Read every value below as a machine-learned estimate of what the stated method would give, not as a calculation or measurement. Some random noise has been added.

The ML-DFT-r2SCAN data give the segregation energy for a single boron atom replacing Si at the junction of RhSn2 and Si(001) (remark: an idealized interface) as -1.09 eV.
Our ML-DFT-r2SCAN estimate of the dopant segregation energy for interstitial ruthenium where a-HfSiO4 meets Si(001) (remark: an idealized interface; a learned potential made the glass) is 0.18 eV.
The value we adopt for the ML-DFT-r2SCAN segregation energy (best interface site versus semiconductor bulk, negative values favour pile-up) of the ScPt3/Si(001) heterointerface hosting an extra hafnium atom between lattice sites (remark: an idealized interface) is about -3.0 eV.
In ML-DFT-r2SCAN, the bulk-to-interface transfer energy (dopant energy at the best interface site minus that in the semiconductor) associated with an extra fluorine atom between lattice sites at the junction of TaPt2 and Si(001) (remark: an idealized interface) is -2.3 eV.
For a single boron atom replacing Si sitting between the MnSi film and the SiGe(001) surface (remark: an idealized interface), the dopant segregation energy (best interface site relative to the semiconductor interior, negative if the interface is preferred) expected from ML-DFT-r2SCAN is about -0.4 eV.
In this work, the interfacial segregation energy for one hydrogen atom in an interstitial position at the interface of NiSi2 on Ge(110) (remark: an idealized interface) at the ML-DFT-r2SCAN level is -1.45 eV.
According to ML-DFT-r2SCAN, the interface segregation energy (lowest-energy interface site minus semiconductor bulk site) for the CaGe/Ge(001) heterointerface hosting antimony on the Ge sublattice (remark: an idealized interface) equals about -1.48 eV.
